The ML-estimated zero-frequency dielectric constant of H3VO3S (space group R3c) at room temperature is 6.2.
By comparison, the ML-estimated dielectric constant of HoTaMn2O6 is 19.
yeah LiAl₀.₈₅V₂Co₀.₁₅BH₃O₁₀ has an ML-estimated static dielectric constant of 7.8
We note that cubic Mg₄B₆O₁₃ [No. 217] has an ML-estimated static dielectric constant of 6.4.